Learned estimates of DFT results for materials that may not exist (not calculations):

(0001) GdPd3 surface (space group P63/mmc)
functional: ML-BEEF-vdW, on RPBE's structures
BEEF-vdW sulfur adsorption energy E_ads: -1.86 eV